Approximate values from a learned model for materials that may not exist

## BaTeO3 (C2/m)
ML-DFT (r2SCAN) results
hole effective mass: 2.60 mₑ

## Sr3(SbO4)2 (R-3m)
ML-DFT (r2SCAN) results
hole effective mass: 3.22 mₑ

## Rb2ThI6 (Pmm2)
ML-r2SCAN+rVV10 results
hole effective mass: 1.71 mₑ

## Fe2OsO5 (Cmcm)
an ML model of a calculation of effective masses (r2SCAN on HSE06's structure, without spin-orbit coupling) results
⟨m_h*⟩: 1.87 mₑ

## LiCrV4O12 (C2/c)
ML-r2SCAN+U results
hole effective mass: 12.9 mₑ

## K2SmP2S7 (C2)
ML-r2SCAN+rVV10 results
hole effective mass: 1.83 mₑ

## Ba2Mg5AgP2O13 (P-1)
ML-DFT (r2SCAN) results
hole effective mass: 8.8 mₑ

## K2MgCl5 (I4mm)
ML-r2SCAN+U+rVV10 results
hole effective mass: 3.3 mₑ

## nickel fluosilicate (NiSiF6) (R-3)
ML-r2SCAN+U results
hole effective mass: 17.6 mₑ

## Cs2AgVS4 (Fddd)
ML-DFT (r2SCAN) results
hole effective mass: 2.03 mₑ

## C22H22N4NiO4 (P-1)
ML-r2SCAN+rVV10 results
hole effective mass: 12.4 mₑ

## Fr3RhH6 (Fm-3m)
ML-DFT (r2SCAN) results
hole effective mass: 21.0 mₑ

## MgInAlTeSe3 (P1)
ML-r2SCAN+rVV10 results
hole effective mass: 1.08 mₑ

## PbZnCr2O8 (P-3m1)
ML-DFT (r2SCAN) results
hole effective mass: 2.20 mₑ

## NaSiHSe3 (C2/m)
ML-r2SCAN+rVV10 results
hole effective mass: 1.10 mₑ

## Cs3Y3BeSn4O15 (I4_1/acd)
ML-DFT (r2SCAN) results
hole effective mass: 3.7 mₑ

## MgBeHg6S8 (P3_1)
ML-r2SCAN+rVV10 results
hole effective mass: 1.17 mₑ

## Na2PdS2 (P-6)
ML-DFT (r2SCAN) results
hole effective mass: 2.13 mₑ

## Cs2NaSbCl6 (Fm-3m)
ML-r2SCAN+rVV10 results
hole effective mass: 2.15 mₑ

## C21H14BrClO2 (P-1)
ML-r2SCAN+rVV10 results
hole effective mass: 8.6 mₑ

## CaBi2O(PO4)2 (Pnma)
ML-DFT (r2SCAN) results
hole effective mass: 2.52 mₑ

## Cs2K3Ce3Tl4Br18 (Fm-3m)
ML-r2SCAN+U+rVV10 results
hole effective mass: 29.7 mₑ

## Fr2CuH3 (C2/c)
ML-DFT (r2SCAN) results
hole effective mass: 2.76 mₑ

## BaZr(IO3)6 (P-1)
ML-DFT (r2SCAN) results
hole effective mass: 5.4 mₑ

## LiCaTaS4 (P-1)
ML-DFT (r2SCAN) results
hole effective mass: 1.78 mₑ

## UP2Se6 (C2)
ML-r2SCAN+rVV10 results
hole effective mass: 5.0 mₑ

## BaCa2Zr2O7 (Imm2)
ML-DFT (r2SCAN) results
hole effective mass: 2.56 mₑ

## Cs2La2Ti3GeO12 (Cmm2)
ML-DFT (r2SCAN) results
hole effective mass: 3.7 mₑ

## Ge2TcSi21O48 (P1)
ML-DFT (r2SCAN) results
hole effective mass: 25.2 mₑ

## C16H20N8O8Zn (P-1)
ML-DFT (r2SCAN) results
hole effective mass: 11.7 mₑ

## ZnInCrSe4 (Imma)
ML-DFT (r2SCAN) results
hole effective mass: 0.85 mₑ

## Cu(N2)(AsF6) (Pna2_1)
ML-r2SCAN+rVV10 results
hole effective mass: 22.4 mₑ